Neural-network predictions for materials that may not exist

With an ML model of the study of adsorption in HSE06 (starting from r2SCAN's structures), we obtain for the (110) surface of Hf3S in I-4 a HSE06 ΔE_ads(S) of -3.33 eV.
With an ML model of the study of adsorption in HSE06 (starting from r2SCAN's structures), we obtain for a (20-23)-oriented PtIn surface in P6_3/mmc, no. 194 a HSE06 ΔE_ads(S) of -0.38 eV.
With an ML model of the study of adsorption in HSE06 (starting from r2SCAN+rVV10's structures), we obtain for the (001) surface of Rh5PdIn6 in Pmmm a HSE06 ΔE_ads(H) of -0.49 eV.
Calculations on a (112)-oriented Re4BN2 surface in Cmcm, no. 63 with ML-RPBE yield a RPBE adsorption energy of H of -0.76 eV.